Surrogate-model predictions for materials that may not exist.

[ML-HSE] SiAs4Se8 (F-43m): high-frequency dielectric constant = 12
[an ML model of a learned potential] amorphous As69La26Ti5 oxynitride with 20% N: density = 4.7 g cm⁻³
[ML-r²SCAN] amorphous Fe–Co–W–B (64 at.% Fe, 16 at.% Co, 7 at.% W and 13 at.% B) (remark: a learned potential made the glass; the modulus is about 15% above a fully relaxed glass's): E-modulus = 168 GPa
[ML-r²SCAN] Y6CoPd5 (Immm): ΔHf = -0.7 eV per atom
[ML-r²SCAN] ZrOsO4(100) surface (P2_1/c), from the bulk band edges: ionization potential = 5.3 eV
[ML-r2SCAN with HSE06's shift] amorphous B77S11Hf9Zn3 oxide (remark: a learned potential made the glass; this method failed a lab check): predicted optical band gap (Tauc) = 6.7 eV
[ML-r2SCAN+D4] BTeCl(103) surface (P2_12_12_1): surface energy σ = 0.2 J/m²
[ML-r2SCAN with HSE06 band edges] Zr3Fe deposited on AlGaN2(10-10) (remark: this method failed a lab check): n-type Schottky barrier height = 1.5 eV
[ML-r2SCAN with HSE06 band edges] BaNiO2 (Cmcm), Zn dopant on an O site, growth conditions most conducive to defect formation (remark: further charges may be stable): ΔHf (EF = E_VBM + Eg/2) = 3.3 eV
[ML-r²SCAN] WNi6Pt (Amm2): elastic shear modulus = 95 GPa
[ML-r²SCAN] LaGe2Si2 (I4/mmm): ΔHf = -0.3 eV per atom
[ML-r2SCAN+rVV10] C8H14 (P2_1/c): effective mass of holes = 5 m0
[ML-r²SCAN] Mg2B25 (P-4n2), neutral Mg vacancy defect, Mg-rich limit: formation energy = 2.0 eV
[ML-r²SCAN] Ba2TiO3(O2) (P2_12_12_1), (011) face: surface energy σ = 0.7 J/m²
[ML-HSE06 with spin–orbit coupling] Al0.75In0.25As/AlSb0.125P0.875 heterostructure (substrate: In0.125Ga0.875As(001)) (remark: this method failed a lab check): conduction band offset Ec(second layer) − Ec(first layer) = -0.5 eV
[ML-r2SCAN+rVV10 with HSE06 band edges] K3Sb(10-10) with a NdMg2(111) overlayer, fit 2 (remark: this method failed a lab check; 4f levels left out): n-type Schottky barrier height = -0.2 eV